Task: estimate the ML-r2SCAN+rVV10 result for TiN (001) on top of B-terminated aluminium diboride-structured ScB₂ (0001) (remark: this method failed a lab check).
Answer: separation work 3.3 J/m²

Q: What does ML-r2SCAN+rVV10 give for CuAu (101) on top of Si-terminated A15-structured Mo₃Si (110) (remark: this method failed a lab check)?
A: The separation work is 2.8 J/m².

Q: What does ML-r2SCAN+rVV10 give for Ag (111) on top of rock salt-structured KBr (001) (remark: this method failed a lab check)?
A: The separation work is 0.4 J/m².

Q: What does ML-r2SCAN+rVV10 give for Al (001) on top of rock salt-structured VN (001) (remark: this method failed a lab check)?
A: The separation work is 1.5 J/m².

Q: What does ML-r2SCAN+rVV10 give for Pt₃Sn (111) on top of CuAl2-structured Mo₂B (101) (remark: this method failed a lab check)?
A: The separation work is 4.1 J/m².

Q: What does ML-r2SCAN+rVV10 give for Bi (0001) on top of rock salt-structured VN (001) (remark: this method failed a lab check)?
A: The separation work is 0.6 J/m².

Q: What does ML-r2SCAN+rVV10 give for Nb (110) on top of tungsten carbide-structured MoC (101̄1) (remark: this method failed a lab check)?
A: The separation work is 4.5 J/m².

Q: What does ML-r2SCAN+rVV10 give for Al (111) on top of zircon-structured ZrSiO₄ (101) (remark: this method failed a lab check)?
A: The separation work is 1.2 J/m².

Task: estimate the ML-r2SCAN+rVV10 result for Ba (110) on top of BaO-terminated cubic perovskite-structured BaSnO₃ (001) (remark: this method failed a lab check).
Answer: separation work 1.0 J/m²

Task: estimate the ML-r2SCAN+rVV10 result for Sr (111) on top of rhombohedral trifluoride-structured AlF₃ (101̄0) (remark: this method failed a lab check).
Answer: separation work 1.1 J/m²

Q: What does ML-r2SCAN+rVV10 give for Ti (0001) on top of scheelite-structured BaWO₄ (101) (remark: this method failed a lab check)?
A: The separation work is 1.4 J/m².

Task: estimate the ML-r2SCAN+rVV10 result for RuAl (110) on top of ThH2-structured Pt₂Si (100) (remark: this method failed a lab check).
Answer: separation work 3.7 J/m²

Task: estimate the ML-r2SCAN+rVV10 result for Pt (001) on top of B-terminated aluminium diboride-structured MgB₂ (0001) (remark: this method failed a lab check).
Answer: separation work 5.1 J/m²

Q: What does ML-r2SCAN+rVV10 give for Rh (001) on top of Ti-terminated 312 MAX-structured Ti₃SiC₂ (0001) (remark: this method failed a lab check)?
A: The separation work is 6.3 J/m².

Task: estimate the ML-r2SCAN+rVV10 result for Zn(0001) on SiC(10−10) (4H structure) (remark: this method failed a lab check).
Answer: separation work 2.1 J/m²

Task: estimate the ML-r2SCAN+rVV10 result for In (101) on top of lithium niobate-structured LiNbO₃ (112̄0) (remark: this method failed a lab check).
Answer: separation work 0.5 J/m²

Q: What does ML-r2SCAN+rVV10 give for Na(110) on MgAl2O4(001) (spinel structure) (remark: this method failed a lab check)?
A: The separation work is 0.4 J/m².

Task: estimate the ML-r2SCAN+rVV10 result for Bi(0001) on Si-ended CoSi(111) (FeSi structure) (remark: this method failed a lab check).
Answer: separation work 1.3 J/m²

Task: estimate the ML-r2SCAN+rVV10 result for Mg(0001) on Ti-ended Ti2SnC(0001) (211 MAX structure) (remark: this method failed a lab check).
Answer: separation work 2.7 J/m²

Task: estimate the ML-r2SCAN+rVV10 result for Au (111) on top of C40-structured TaSi₂ (101̄1) (remark: this method failed a lab check).
Answer: separation work 2.7 J/m²

Task: estimate the ML-r2SCAN+rVV10 result for CuPd (110) on top of TiSi₂ (111) (C49 type) (remark: this method failed a lab check).
Answer: separation work 3.4 J/m²

Q: What does ML-r2SCAN+rVV10 give for Au (111) on top of Nb-terminated 211 MAX-structured Nb₂AlC (0001) (remark: this method failed a lab check)?
A: The separation work is 4.2 J/m².

Task: estimate the ML-r2SCAN+rVV10 result for Fe(110) on RuB2(210) (ruthenium diboride structure) (remark: this method failed a lab check).
Answer: separation work 4.1 J/m²

Q: What does ML-r2SCAN+rVV10 give for Os (0001) on top of CrB-structured NbB (010) (remark: this method failed a lab check)?
A: The separation work is 5.3 J/m².